InS (C2/m) was studied in ML-DD-r2SCANH with spin-orbit coupling, where its predicted band gap equals 2.17 eV.